Surrogate-model predictions for known or invented materials (not calculations):

ML-HSE06 gives iron molybdenum oxide (FeMoO₃) (R3c) a predicted E_gap of 1.73 eV.
ML-HSE06 gives CeP₅O₁₄ (P1) a predicted E_gap of 4.60 eV.
ML-GW (G₀W₀@r2SCAN) predicts that Na₂TiO₂S (Cmcm) has a predicted E_gap of 4.69 eV.
ML-HSE06 predicts that AgInI4 (C2/m) has a predicted E_gap of 1.82 eV.
ML-HSE06 gives MnCl₂·4H₂O (P2₁/c) a predicted E_gap of 5.44 eV.
ML-HSE06 gives Co₂NiTe₄IrRh₃ (Pma2) a predicted E_gap of 0.00 eV.
ML-HSE06 gives CH3Br (Cmc21) a predicted E_gap of 5.90 eV.
ML-HSE06 gives MnInBr3 (Pnma) a predicted E_gap of 3.05 eV.